Compound & Space group & Functional & Estimated VBM–CBM gap [eV] \\
\hline
ordered Ta0.25Nb0.75AsO5 & Pm & ML-DFT-HSE06 & 4.26 \\